Surrogate-model predictions

a film of Pm$\bar{3}$m Ti$_3$InN (100) on Pm$\bar{3}$m NdCd (100) was studied in estimated r2SCAN+rVV10, where its work of separation equals 2.42 J/m².